Estimated by a model fitted to DFT

Task: estimate the estimated hybrid DFT (HSE06) result for a tungsten atom occupying a hafnium lattice site next to copper in an interstitial position in monoclinic HfO2 (remark: shallow levels aren't counted).
Answer: (3+/2+) triple donor level above the valence band 2.59 eV